Estimates from a network trained on simulations for known or invented materials (not first-principles results)

According to ML-r²SCAN+rVV10, Fe₁₂H₁₂N₂OS in No. 4 has a predicted E_g (direct) of 0.53 eV.
According to ML-HSE06, Cu₂F₇FrK₂ in No. 139 has a predicted E_g (direct) of 3.72 eV.
According to ML-HSE06, Cu₂F₉Rb₃Zn in No. 164 has a predicted E_g (direct) of 2.79 eV.
According to ML-HSE06, La2Ti2N5 in P1 has a predicted E_g (direct) of 1.78 eV.
According to ML-r²SCAN+rVV10, Br₄Cl₅Rb₂Ti in No. 55 has a predicted E_g (direct) of 1.26 eV.
At the ML-r²SCAN+rVV10 level, Ba₆OSeTe₄ in No. 160 shows a predicted E_g (direct) of 2.11 eV.
According to ML-HSE06, MgO₄Rh₂ in No. 227 has a predicted E_g (direct) of 3.21 eV.
According to ML-r²SCAN+rVV10, N₃TaTh in No. 176 has a predicted E_g (direct) of 1.79 eV.
According to ML-GW (G0W0 from r²SCAN), O₈PbSc₄ in No. 74 has a predicted E_g (direct) of 3.96 eV.
According to ML-r²SCAN+rVV10, C20H36I4O4P2S4 in P-1 has a predicted E_g (direct) of 2.13 eV.
According to ML-r²SCAN+rVV10, Np₂Rb₃RhTe₆ in No. 12 has a predicted E_g (direct) of 0.60 eV.
At the ML-HSE06 level, ordered Rb₀.₅Na₁.₅Br₃ in No. 14 shows a predicted E_g (direct) of 3.15 eV.